formula, theory, shortest nearest-neighbor distance across the interface [Å]
Bi₂OS₂(001) [P4/nmm]/TiO₂(112) [I4₁/amd] junction, ML-r2SCAN+rVV10, 2.75